These calculated values have been blurred a little, so none is exact.

For reference, the approximate HSE partition energy (inside Si0.5Ge0.5 less inside Si) for Li_i at the Si0.5Ge0.5/Si(111) heterointerface (1.95×10¹⁴ per cm²) (remark: the alloy is an ordered stand-in) is 0.0 eV.
For a system consisting of the Ge_La–H_i complex in hexagonal lanthanum(III) oxide (remark: the host may rearrange around Ge_La–H_i(0)), the approximate HSE metastable transition level above valence band (0/-1) is 4.72 eV.
Turning to cubic ZrO2 (110) on a ScNbO4 (110) substrate, the approximate r2SCAN+rVV10 with HSE06 band edges conduction offset (film less substrate) amounts to about -0.02 eV.
Result for the O_N–Si_Ga complex in wurtzite gallium mononitride, approximate HSE level, binding energy (positive if they attract) (O_N(+1) + Si_Ga(+1) + 2 e⁻ → O_N–Si_Ga(0)): about -0.44 eV.
In the approximate r²SCAN description of Hf3W in contact with a-SiO2 (remark: a learned potential made the glass), the unrelaxed work of separation is about 4.1 J/m².
Our approximate r²SCAN estimate of the vacancy formation energy for diffusion of tungsten-site molybdenum via tungsten vacancies in bcc wolfram (Im-3m, no. 229) is 4.02 eV.
For tin incorporated on aluminum, gallium or indium sites at the interface between In0.5Al0.5P and the In0.5Ga0.5P(001) substrate (0.78×10¹⁴ per cm²), we find the approximate r²SCAN segregation energy (from the interior of In0.5Al0.5P) to be -0.1 eV.
Turning to P substituting for As at the Al0.5Ga0.5As/GaAs(001) heterointerface (1.56×10¹⁴ per cm²), the approximate HSE shift of the band offsets (Al0.5Ga0.5As less GaAs) amounts to about 0.0 eV.
The approximate HSE binding energy (positive if they attract) (Fermi level at the host's own trapped hole's level) for the O_i–O_i complex in cubic indium sesquioxide is about -0.92 eV.
The approximate r²SCAN value of the segregation energy (from the interior of Ge) for In in place of Ge or Si at the interface of Ge on Si(001) (1.69×10¹⁴ per cm²) is about 0.1 eV.
